Estimates for ideal, clean interfaces

formula, method, remark, result
Cu3Sn(021) [Pmmn] deposited on BeO(10-10) [P6_3mc], ML-predicted r2SCAN+rVV10, this method failed a lab check: work of separation, interface separation energy 0.96 J m-2
Ir(001) on PdSi(111) (MnP structure), ML-predicted r2SCAN+rVV10, "this method has passed no lab check, and failed one on pairs that react", work of interfacial separation per unit area 4.66 J m-2
Al(100) [Fm-3m] deposited on Ti2O(01-11) [P-3m1], ML-predicted r2SCAN+rVV10, -, interface separation energy 2.58 J m-2
Cr3C(010) [Pnma] deposited on Ta2C(10-10) [P-3m1], ML-predicted r2SCAN+rVV10, -, interface separation energy 6.83 J m-2